Properties predicted by machine learning for known or invented materials:

| Crystal | Functional | Remark | n-type Schottky barrier height [eV] |
|---|---|---|---|
| Ni2Si on AlN(10-10) | ML-r²SCAN with HSE06 band edges | this method failed a lab check | 2.71 |
| ZnO(101̄0) with a TaAl₃ overlayer | ML-r²SCAN with HSE06 band edges | this method failed a lab check | -0.38 |